Machine-learning estimates, not calculations

surrogate r2SCAN+rVV10 gives RhSi(111) grown on In(110) a W$_{sep}$ of 2.55 J/m^2.
surrogate r2SCAN+rVV10 predicts that HfSiS(001) grown on CrB$_4$(100) has a W$_{sep}$ of 2.35 J/m^2.
surrogate r2SCAN+rVV10 gives Be(0001) on Si3N4(10−10) (α-silicon nitride structure) (remark: this method failed its lab check) a W$_{sep}$ of 2.43 J/m^2.
surrogate r2SCAN+rVV10 gives WC(11$\bar{2}$0) grown on RuAl(100) a W$_{sep}$ of 5.39 J/m^2.